Rh(111)/SnO₂(100) stack / ML-r2SCAN+rVV10 (remark: this method failed a lab check) / ideal work of separation (W_sep): 1.75 J/m2
TiGe6NbMoF24 (C2/c) / ML-r2SCAN+U / estimated band-gap energy: 2.35 eV
3C-SiC(110)/BeCo interface / ML-r²SCAN / interface energy E_int: 1.93 J/m2
bilayer of ZrTiSe₄ / ML-r2SCAN+rVV10 (remark: this method failed a lab check) / interfacial work of separation: 0.310 J/m2